- trigonal La3Al2GaO9 (space group P312): ML-DFT-r2SCAN ε∞ 4.37
- Zn (space group Fm-3m), dilute Sr solute: ML-DFT-r2SCAN solution enthalpy referenced to the pure solute element 1.08 eV
- (001)-oriented monoclinic Mg3(AsO4)2 surface (space group P21/c), from the bulk band edges: ML-DFT-HSE06 VBM depth below vacuum 8.26 eV
- hexagonal MgHf4SnC2 (space group P-6m2): ML-DFT-r2SCAN shear modulus 79 GPa
- tetragonal Ir2PdCd (space group P4/mmm): ML-DFT-r2SCAN bulk modulus B 221 GPa
- IrO2 (110)/arsenene monolayer junction: ML-r²SCAN+rVV10 with HSE06 band edges (remark: this method failed a lab check) Schottky barrier Φn 0.66 eV
- orthorhombic Sr2Ta7Zn5Ag3W (space group Pmmm): ML-DFT-r2SCAN bulk modulus B 93 GPa
- rhombohedral AlSiSe (space group R-3m), T/K = 300: ML-r²SCAN+rVV10 lattice thermal conductivity κl in the absence of isotopic disorder 30.6 W/(m K)
- amorphous Ge13Sb2S61Te24: ML-DFT-r2SCAN (remark: a learned potential made the glass) static relative permittivity εr 11.2
- NiTe2Rh2 in bilayer form: ML-r²SCAN+rVV10 (remark: this method failed a lab check) work of adhesion 0.595 J/m2
- Ni2In on CdS(000-1): ML-r²SCAN with HSE06 band edges (remark: this method failed a lab check) Schottky barrier Φn 0.32 eV
- Lu3Si/a-ZrO2 interface: ML-DFT-r2SCAN (remark: a learned potential made the glass) work of separation W_sep without relaxation 4.55 J/m2
- trigonal MnPd2O6 (space group P-31m): ML-DFT-HSE06 ε∞ 7.81
- (10-10)-oriented hexagonal Mg3As2 surface (space group P-62m): ML-DFT-r2SCAN VBM depth below vacuum 4.42 eV
- (111)-oriented orthorhombic La4Zn3Ru surface (space group Pmm2): ML-RPBE energy of nitrogen adsorption with the revised Perdew–Burke–Ernzerhof (RPBE) functional -1.39 eV
- (100)-oriented tetragonal BaMgTiTe4 surface (space group I-4): ML-RPBE energy of hydrogen adsorption with the revised Perdew–Burke–Ernzerhof (RPBE) functional 0.78 eV